Surrogate-model predictions

formula	symmetry	case	method	result
monoclinic HfO2	-	Te_O-V_Hf pair	ML-predicted HSE06	binding energy (positive if they attract) (Te_O(+4) + v_Hf(0) → Te_O–v_Hf(+4)) 8.21 eV
θ-Al2O3	-	O on the Al site next to Te on the O site	surrogate HSE06	binding energy (positive if they attract) (Fermi level at mid-gap) 2.81 eV
HfZrO4	Pc	As on Hf's site next to Y on Zr's site, an ordered alloy	surrogate HSE06	binding energy when E_F lies at the host's own trapped hole's level 0.33 eV
alpha-quartz SiO2	-	F_O substitution paired with K in place of one Si atom	ML-predicted HSE06	energy gain upon F_O(-1) + K_Si(-3) → F_O–K_Si(-4) -0.03 eV
silicon	-	C at an interstitial site with a single Ni interstitial as its nearest neighbour	ML-predicted HSE06	complex binding energy for total charge +1 0.73 eV
3C-SiC	F-43m	Ag on Si's site next to C on Si's site	ML-estimated HSE06	binding energy (Fermi level at the conduction band's bottom) 0.27 eV
wurtzite GaN	P63mc	one Cl atom in place of a host N atom with the Zn_Ga substitutional defect as its nearest neighbour	ML-predicted HSE06	binding energy evaluated at mid-gap 1.54 eV
monoclinic ZrO2	P21/c	vacancy on the Zr site next to an extra, interstitial Li atom	estimated HSE06	binding energy for v_Zr(-2) + Li_i(+1) → v_Zr–Li_i(-1) 2.62 eV